Estimated by a model fitted to DFT

Compound  Method  Remark  Ideal work of separation [J m⁻²]
SrTiO3(100) [Pm-3m] on MgTe(11-20) [P6_3mc]  surrogate r2SCAN+rVV10  -  0.81
HfSe3(001) [P2_1/m] on GdAlO3(001) [Pnma]  surrogate r2SCAN+rVV10  -  0.56
PtIn2(111) [Fm-3m] on SrRuO3(010) [Pnma]  surrogate r2SCAN+rVV10  -  1.78
WS2(0001) [P6_3/mmc] on Zr2N2S(0001) [P6_3/mmc]  surrogate r2SCAN+rVV10  -  0.33
HoTl(111) [Pm-3m] on Pt2B(0001) [P6_3/mmc]  surrogate r2SCAN+rVV10  -  3.3
Y2Si2O7(110)/TiN(001) interface  surrogate r2SCAN+rVV10  this method failed a lab check: a work of adhesion's change between two substrates  0.95
Pmmn Cu3Al(001) on Pm-3m NbO(100)  surrogate r2SCAN+rVV10  -  3.23
I4/mmm Gd2BiO2(001) on Pm-3m VIr3(100)  surrogate r2SCAN+rVV10  -  4.11
Pbcn W2C(010) on Fm-3m Au(110)  surrogate r2SCAN+rVV10  -  3.19
Pm-3m ScPd3(110) on Fm-3m ThO2(110)  surrogate r2SCAN+rVV10  this method failed a lab check: work of separation  2.14
LaP(100) [Fm-3m] on PrOI(001) [P4/nmm]  surrogate r2SCAN+rVV10  -  0.35
Fm-3m PtIn2(110) on P4mm BaTiO3(110)  surrogate r2SCAN+rVV10  this method failed a lab check: work of separation  0.82
ScAuSn(110) [F-43m] on Si(100) [Fd-3m]  surrogate r2SCAN+rVV10  -  2.31
Co2MnGe(110) [Fm-3m] on NaI(110) [Fm-3m]  surrogate r2SCAN+rVV10  this method failed a lab check: work of separation  0.6
TiIr3(110) [Pm-3m] on ThO2(110) [Fm-3m]  surrogate r2SCAN+rVV10  this method failed a lab check: work of separation  2.29
MoSi2(110) [I4/mmm] on YRh2(100) [Fd-3m]  surrogate r2SCAN+rVV10  -  3.56
B-terminated MoB2(0001)/Co(0001) interface  surrogate r2SCAN+rVV10  this method has passed no lab check, and failed one on pairs that react  4.58
P6/mmm TiB2(10-11) on Cmcm Hf3AlN(001)  surrogate r2SCAN+rVV10  -  3.66
AlPO4(10−12)/Ce(001) interface  surrogate r2SCAN+rVV10  this method failed a lab check: a work of adhesion's change between two substrates  1.61
NbAs2(20-1) [C2/m] on AgInO2(01-12) [R-3m]  surrogate r2SCAN+rVV10  this method failed a lab check: work of separation  1.51
La10Si8O3(10-10) [P6/mmm] on InTe(100) [Fm-3m]  surrogate r2SCAN+rVV10  -  1.3
Al3Sc(111) on N-ended TaN(10−12) (tungsten carbide structure)  surrogate r2SCAN+rVV10  this method has passed no lab check, and failed one on pairs that react  2.91
β-silicon nitride-type Si3N4(10−10)/Ca(001) interface  surrogate r2SCAN+rVV10  this method failed its lab check  2.04
I4/mmm WSi2(001) on I4/mcm Co2B(101)  surrogate r2SCAN+rVV10  -  4.46